Estimates from a network trained on simulations for known or invented materials:

Formula	Space group	Theory	Predicted bandgap energy [eV]
Te₂MoRu₄O₁₃	Pmma	ML-hybrid DFT (HSE06)	0.18
Na2PdGeS4	C2/c	ML-hybrid DFT (HSE06)	2.51
ZnCaGe₂N₄	Pc	ML-G0W0 with spin-orbit coupling	3.65
BaCe₂CoS₅	I4/mcm	ML-evGW0	1.58